ML estimates for materials that may not exist (not simulated directly):

Calculations on P63/mmc Er(10-10) on I-43m Li3NbO4(100) with ML-r2SCAN+rVV10 with HSE06 band edges (remark: this method failed a lab check; 4f levels left out) yield a φBn of 0.62 eV. Calculations on silicon scandium titanium oxynitride glass (Si₀.₆₃Sc₀.₃₁Ti₀.₀₆O₁.₀₂₁N₀.₅₅) with ML-DFT (r2SCAN) (remark: a learned potential made the glass) yield a form. energy of -2.44 eV/atom. With ML-DFT (r2SCAN), we obtain for LaCe2Cu (space group P312) an electrical resistivity at 300 K of 117 μΩ-cm. Calculations on NbHf₄O₄N₂ (space group Pmm2) with ML-DFT (r2SCAN) yield a formation energy from the elements of -2.64 eV/atom.